compound; symmetry; functional; phonon-limited resistivity at 300 K [μΩ cm]
Zr4BN3; Pm-3m, No. 221; ML-r²SCAN; 23.0
Ge2Ti3Si5; Ibam, No. 72; ML-r²SCAN; 28.7
Au6MgGe; P4/mmm, No. 123; ML-PBEsol with spin–orbit coupling; 21.3
W3NiFe3Cd9; P2/m, No. 10; ML-r²SCAN; 30.4
WV4Hf; F-43m, No. 216; ML-r²SCAN; 103
Ca3Pd; R-3m, No. 166; ML-GGA-PBEsol; 17.4
Tl5K2F; C2/m, No. 12; ML-r²SCAN; 71
Ti2Ga2SiPt; Cmcm, No. 63; ML-GGA-PBEsol; 53
ScRu2Ag2; P4/nmm; ML-r²SCAN; 16.6
Y2Mo3Si4; Pnma; ML-r²SCAN; 105
Co5La4CaSi2Ge; P4/nmm, No. 129; ML-r²SCAN; 67
Ru3Ir; P63/mmc, No. 194; ML-GGA-PBEsol; 7.7
Au2Ba2K; P42/mnm, No. 136; ML-r²SCAN; 83
Sn4CuPd3Ba2; R3, No. 146; ML-r²SCAN; 34.9
Ti3Sb; Pm-3m, No. 221; ML-GGA-PBEsol; 59
Ni3Sc6Te4As8; P63/mmc, No. 194; ML-r²SCAN; 64